Neural-network predictions for materials that may not exist:

crystal, theory, interface energy [J/m²]
ScPt on CdS(0001), ML-r²SCAN, -0.73
NiSb on AlSb(001), ML-r²SCAN, 0.75
CoSi on SiGe(001), ML-r²SCAN, 1.68
Ta3Sb on diamond(111), ML-r²SCAN, 3.25
VN on GaN(000-1), ML-r²SCAN, 1.08
YZn on β-Ga2O3(100), ML-r²SCAN, -4.57
ZrNi2Si2 on Ge(100), ML-r²SCAN, 1.16
BeCu on SiGe(110), ML-r²SCAN, 1.18
Mo on GaN(000-1), ML-r²SCAN, 1.54
VNi2 on AlN(0001), ML-r²SCAN, 2.64
YRh on β-Ga2O3(100), ML-r²SCAN, -3.26
AuPb2 on CdZnTe2(001), ML-r²SCAN, 0.36
HfRu on Si(100), ML-r²SCAN, 0.97
Nb on GaSb(100), ML-r²SCAN, 0.48
YSb on AlP(110), ML-r²SCAN, 0.70
ScIr2 on 4H-SiC(000-1), ML-r²SCAN, 0.93